Machine-learning estimates, not calculations

At the surrogate r2SCAN level, Ge migration by the interstitial mechanism in Y2O3 (Ia-3) (bixbyite, charge -2) shows a migration barrier of 1.3 eV.